Q: What does ML-HSE give for a-Ge0.65Ta0.26Sr0.09O1.265N0.517 (remark: a learned potential made the glass)?
A: The predicted Eg including tail states is 3.53 eV.